formula; theory; remark; per-atom formation energy [eV atom⁻¹]
a-Ta₂₁.₁Hf₁₃.₅O₃₆.₆N₂₈.₈; ML-r2SCAN+rVV10; a learned potential made the glass; -2.4
a-Mg-Zr-Ba-O (cation ratio Mg:Zr:Ba = 38:32:30); ML-r2SCAN+rVV10; a learned potential made the glass; -3.2
a-Al₂₃.₉Si₂₀.₄O₁₃.₉N₄₁.₈; ML-r2SCAN+rVV10; a learned potential made the glass; -1.7
amorphous gallium-selenium-sulfur (49 at.% Ga, 41 at.% Se and 10 at.% S); ML-r2SCAN+rVV10; a learned potential made the glass; -0.6
amorphous germanium-silicon-tellurium (18 at.% Ge, 31 at.% Si and 51 at.% Te); ML-r2SCAN+rVV10; a learned potential made the glass; 0.1
a-B-P-Ge-O (cation ratio B:P:Ge = 49:30:21); ML-r2SCAN+rVV10; a learned potential made the glass; -2.3
amorphous S68Ge16Se16; ML-r2SCAN+rVV10; a learned potential made the glass; -0.1
amorphous aluminum-nitrogen-hydrogen (72 at.% Al, 10 at.% N and 18 at.% H, mass density 2.346 g cm⁻³); ML-r2SCAN+rVV10; a learned potential made the glass; -0.1
a-Bi-La-Ta-O (cation ratio Bi:La:Ta = 75:18:7); ML-r2SCAN+rVV10; a learned potential made the glass; -1.9
cobalt-silicon-phosphorus metallic glass (61 at.% Co, 16 at.% Si and 23 at.% P); ML-r²SCAN; a learned potential made the glass; -0.3
amorphous tungsten-germanium-arsenic (51 at.% W, 17 at.% Ge and 32 at.% As); ML-r2SCAN+rVV10; a learned potential made the glass; 0.2
amorphous Ti48La28Hf24 oxide; ML-r2SCAN+rVV10; a learned potential made the glass; -3.6